At the ML-r²SCAN level, a (100) slab of CsNbTl2O6 (space group I-42d, no. 122) shows a valence band maximum below the vacuum level of 6.2 eV.
At the ML-r²SCAN level, a (021) slab of Li3Ca2USe6 (space group C2/m, no. 12) shows a valence band maximum below the vacuum level of 5.0 eV.
According to ML-r²SCAN, a (101) slab of AgBiMnWO6 (space group P2_1, no. 4) has a valence band maximum below the vacuum level of 4.7 eV.
According to ML-r²SCAN, a (001) slab of AgB(SeO4)2 (space group C2/m, no. 12) has a valence band maximum below the vacuum level of 6.2 eV.
At the ML-r²SCAN level, a (111) slab of ScGa3O6 (space group Ia-3, no. 206) shows a valence band maximum below the vacuum level of 6.9 eV.
According to ML-r²SCAN+rVV10, a (010) slab of RbCu2TaTe4 (space group Ama2, no. 40) has a valence band maximum below the vacuum level of 4.2 eV.
At the ML-r²SCAN+rVV10 level, a (1-11) slab of Y2TaS5 (space group P-1, no. 2) shows a valence band maximum below the vacuum level of 4.8 eV.
At the ML-r²SCAN+rVV10 level, a (211) slab of In2GeS (space group I-42d, no. 122) shows a valence band maximum below the vacuum level of 4.9 eV.